ML estimates for materials that may not exist (not simulated directly)

With ML-hybrid DFT (HSE06), we obtain for Mn₂Co₂S₃O₁₃ [Cm] an ε_∞ of 3.0.
With ML-DFT (r2SCAN), we obtain for non-crystalline 94.7HfO₂·5.3B₂O₃ (remark: a learned potential made the glass) an ε_s of 18.
Calculations on the (112) surface of HfRuPtCu [Pmmm] with ML-DFT (r2SCAN) yield a specific surface energy of 2.2 J m-2.
With ML-DFT (r2SCAN), we obtain for largely disordered AlZr on amorphous Al2O3 with 4.5 O/nm² between them (remark: a learned potential made the glass; this method failed a lab check) an effective workfunction Φ_eff of 3.5 eV.
Calculations on crystalline RuAlN₂ on a-HfO₂, interfacial oxygen 2 nm⁻² with ML-DFT (r2SCAN) (remark: a learned potential made the glass) yield a work of adhesion W_ad for rigid separation of 3.6 J m-2.
With ML-DFT (r2SCAN), we obtain for the (0001) surface of Nb3H2 [R-3c] an E_vac − E_F of 4.4 eV.
Calculations on S_F in C₆O₂F₄ [P2₁/c] with an ML model of the study of a defect (r2SCAN+rVV10, against HSE06's band edges) (remark: further charges may be stable) yield a defect formation energy at mid-gap under the most favorable growth conditions of 1.4 eV.
Calculations on BaLa₁₂Sn₂TcO₂₄ [R-3] with ML-PBEsol+U yield an ε_∞ of 4.8.
Calculations on Ti₃Zr₇ [Immm] with ML-DFT (r2SCAN) yield a predicted energy band gap of 0.0 eV.
Calculations on In_Sr in SrZnS₂ [Pmc2₁] with ML-hybrid DFT (HSE06) (remark: further charges may be stable) yield a (−/0) CTL above the VBM of 1.8 eV.
With ML-r2SCAN+rVV10 with HSE06 band edges, we obtain for GeF₂(011)/InAs(110) a VBM of GeF₂ relative to InAs of -2.2 eV.
Calculations on BaAsF₇ [P-1] with ML-DFT (r2SCAN) yield an ε_∞ of 2.2.
With ML-DFT (r2SCAN), we obtain for La3ScO6 [R-3] (remark: without LO-TO splitting) a maximum zone-center phonon frequency (no LO-TO splitting) of 587 cm⁻¹.
Calculations on NiWO(AsO₄)₂ [Pnma] with ML-r2SCAN+U yield a conduction-band effective mass of 2.7 m₀.
With ML-r2SCAN+rVV10, we obtain for non-crystalline 78.5In₂O₃·8.4Al₂O₃·13.1HfO₂ (remark: a learned potential made the glass) a density of 6.8 g/cm³.
Calculations on Cs₅SiAs₃ [Pnma] with ML-r2SCAN+rVV10 yield a bulk modulus K of 17 GPa.
Calculations on Sr₂GaSbO₆ [R-3] with ML-DFT (r2SCAN) yield an effective mass of holes of 1.8 m₀.
With ML-r2SCAN+rVV10, we obtain for Eu₃InO [Pm-3m] a bulk modulus K of 51 GPa.
With ML-DFT (r2SCAN), we obtain for amorphous Ir60B25C15 (remark: a learned potential made the glass; the modulus is about 15% above a fully relaxed glass's) a Young's modulus E of 168 GPa.
With ML-r2SCAN+rVV10 with HSE06 band edges, we obtain for TaAs(001) on top of InP(110) (remark: this method failed a lab check) a Φ_Bn of 0.5 eV.
With ML-DFT (r2SCAN), we obtain for BaAg6O4 [Pnna] (remark: without LO-TO splitting) a maximum zone-center phonon frequency (no LO-TO splitting) of 509 cm⁻¹.
With ML-HSE06+SOC, we obtain for the junction between In₀.₃₇₅Al₀.₄₃₇₅Ga₀.₁₈₇₅As and In₀.₃₇₅Al₀.₆₂₅As grown on InAs₀.₇₅P₀.₂₅(001) (remark: this method failed a lab check) a VBM of In₀.₃₇₅Al₀.₄₃₇₅Ga₀.₁₈₇₅As relative to In₀.₃₇₅Al₀.₆₂₅As of 0.1 eV.
With ML-r2SCAN+rVV10, we obtain for BaSm₂S₄(10-1) [P2₁/c] (remark: 4f levels left out) an ionisation energy of 5.1 eV.
Calculations on Sb₄Te₅O(20-1) [Cm] with ML-r2SCAN+rVV10 yield a specific surface energy of 0.3 J m-2.